Estimates, from a fitted model

- InZn2Zr2Sb: ML-estimated volume per atom ~ 19.23 Å^3
Per our discussion, ZnMnBa3AsF7 has an ML-estimated volume per atom of 17.49 Å³.
NbEuNaRbO5 (P4/nmm) has a room-temperature ML-estimated volume per atom of 15.8 Å³ per atom.
By comparison, the ML-estimated volume per atom of Nd3K3As4S16 is 26.6 Å³ per atom.